Surrogate-model predictions

1. SiC (P63mc), As migration by the vacancy mechanism, 4H, on C's site, paired with a vacancy of C, charge -1: surrogate DFT (r2SCAN) migration barrier 3.99 eV